Crystal, Functional, Remark, Mass density [g cm⁻³]
amorphous Si0.87Ga0.07Zr0.06O0.605N0.907, ML-r2SCAN+rVV10, a learned potential made the glass, 3.14
amorphous 80.2Ta2O5–19.8GeO2 (mol%), ML-r2SCAN+rVV10, a learned potential made the glass, 7.12
amorphous 63.5SnO2–32.3GeO2–4.2In2O3 (mol%), ML-r2SCAN+rVV10, a learned potential made the glass, 5.93
amorphous Nb58Zr25B9W8, ML-DFT-r2SCAN, a learned potential made the glass, 8.24
amorphous 37Ga2O3–63ZrO2 (mol%), ML-r2SCAN+rVV10, a learned potential made the glass, 5.31
amorphous La66Se24Ga7Ti3 oxide, ML-r2SCAN+rVV10, a learned potential made the glass, 5.75
amorphous Mg28La5Te64Se3, ML-r2SCAN+rVV10, a learned potential made the glass, 5.00
amorphous Mg52Ga30Ag18 oxide, ML-r2SCAN+rVV10, a learned potential made the glass, 4.56
amorphous Nb38Hf31Ca21B10 oxide, ML-r2SCAN+rVV10, a learned potential made the glass, 5.55
amorphous Hf53Zr32Al15 oxide, ML-r2SCAN+rVV10, a learned potential made the glass, 7.46
Co93Ti7 glass, ML-DFT-r2SCAN, a learned potential made the glass, 8.56
amorphous 94Ta2O5–6Lu2O3 (mol%), ML-r2SCAN+rVV10, a learned potential made the glass, 7.60
Nb57Co25Zr18 glass, ML-DFT-r2SCAN, a learned potential made the glass, 8.09
amorphous 71PbO–29Bi2O3 (mol%), ML-r2SCAN+rVV10, a learned potential made the glass, 8.24
amorphous Fe82B15Nb3, ML-DFT-r2SCAN, a learned potential made the glass, 7.50
amorphous As15Nb22S63, ML-r2SCAN+rVV10, a learned potential made the glass, 3.51
Co67B23W10 glass, ML-DFT-r2SCAN, a learned potential made the glass, 10.01
amorphous Al71Ge21P6Si2 oxide, ML-r2SCAN+rVV10, a learned potential made the glass, 3.47
amorphous Mo70La30 oxynitride with 13% N, ML-r2SCAN+rVV10, a learned potential made the glass, 5.63
amorphous Ca54Al29Zr17, ML-DFT-r2SCAN, a learned potential made the glass, 2.41
amorphous Ta79Si21 oxide, ML-r2SCAN+rVV10, a learned potential made the glass, 6.38
amorphous B0.54Si0.46O1.579N0.101, ML-r2SCAN+rVV10, a learned potential made the glass, 2.05
amorphous 37.7Ta2O5–16.2La2O3–26.2HfO2–20ZrO2 (mol%), ML-r2SCAN+rVV10, a learned potential made the glass, 7.55
amorphous Si92Ca8 oxynitride with 17% N, ML-r2SCAN+rVV10, a learned potential made the glass, 2.46